Machine-learning estimates, not calculations

hexagonal MoN(10-10) deposited on trigonal TiS2(0001) was studied in ML-predicted r²SCAN+rVV10 (remark: this method failed a lab check: work of separation), where its work of separation per unit area equals 1.2 J m⁻².

hexagonal AlB2(10-11) deposited on hexagonal V2AlC(0001) was studied in ML-predicted r²SCAN+rVV10, where its work of separation per unit area equals 4.7 J m⁻².

Within ML-predicted r²SCAN+rVV10, P4/mmm K2PdCl4(100) on I-42d AgAlSe2(101) is found to have a work of separation per unit area of 0.23 J m⁻².

Within ML-predicted r²SCAN+rVV10, pyrite-type PdSb2(110) deposited on antifluorite Na2O(110) (remark: this method failed a lab check: work of separation) is found to have a work of separation per unit area of 0.97 J m⁻².